Machine-learning estimates, not calculations

[ML-r2SCAN+rVV10] Pnma LaGaO3(110) on Fdd2 PdF4(010): work of separation = 2.31 J m-2